Estimated by a model fitted to DFT

surrogate DFT-HSE06 gives a S–P defect pair (SO–PHf) in baddeleyite-type hafnia a binding energy (positive if they attract) (P_Hf(+1) + S_O(0) → P_Hf–S_O(+1)) of 1.78 eV.